A fitted model's guesses for possibly hypothetical materials (not first-principles results).

* trigonal BaHfTa2Ga4Ni2 (P3m1, #156): ML-DFT (r2SCAN) plasma frequency 2.4 eV
* tetragonal TaPd5Al (P4/mmm, #123): ML-DFT (r2SCAN) plasma frequency 2.8 eV
* MoCrTi4 (C2/m): ML-DFT (r2SCAN) plasma frequency 2.9 eV
* CaMnPtAl2 (P4/nmm): ML-DFT (r2SCAN) plasma frequency 3.4 eV
* trigonal Sr6Al4Zn7Te7 (P31m, #157): ML-DFT (r2SCAN) plasma frequency 1.7 eV
* monoclinic Ba9Sr3In2TcPt3 (P2/m, #10): ML-DFT (r2SCAN) plasma frequency 1.5 eV
* monoclinic IrPt2Cu2 (C2/m, #12): ML-DFT (r2SCAN) plasma frequency 4.2 eV
* Sc4Zr3N8 (R-3m): ML-DFT (r2SCAN) plasma frequency 1.6 eV
* cubic InSbAgZn (F-43m, #216): ML-DFT (r2SCAN) plasma frequency 6.9 eV
* tetragonal V4ZnGaRh2 (P4/mmm, #123): ML-DFT (r2SCAN) plasma frequency 3.1 eV
* trigonal V3Zn3Cu2PdRh3 (P3m1, #156): ML-DFT (r2SCAN) plasma frequency 2.3 eV
* orthorhombic Sc3Mg4In (Immm, #71): ML-DFT (r2SCAN) plasma frequency 3.1 eV